{"formula": "C₁₅H₁₅NO", "sg": "P2₁", "case": "H and N on each other's sites, charge: 0", "xc": "ML-DFT-r2SCAN", "energy to exchange two nearby atoms [eV]": 1.00}
{"formula": "K₂NaTlBiCl₁₁", "sg": "R3", "xc": "ML-r2SCAN+rVV10", "predicted band gap [eV]": 1.74}